Surrogate-model predictions

Within estimated HSE06, the Al_Zr-Fe_i pair in monoclinic ZrO2 is found to have an energy released by the reaction Al_Zr(-1) + Fe_i(-1) → Al_Zr–Fe_i(-2) of 0.44 eV.

Within estimated HSE06, a complex of Nb substituting for In and the P_O substitutional defect at nearest-neighbour separation in bixbyite In2O3 is found to have a binding energy (positive if they attract) (between neutral defects) of 1.84 eV.

Hf on the O sublattice and the O_i defect side by side in monoclinic HfO2 in P21/c was studied in ML-HSE06, where its binding energy for all-neutral constituents equals 5.5 eV.

Zirconium in place of one gallium atom paired with interstitial gallium in wurtzite GaN was studied in ML-predicted HSE06, where its fixed-charge binding energy for Zr_Ga(+1) + Ga_i(+3) → Zr_Ga–Ga_i(+4) equals -0.98 eV.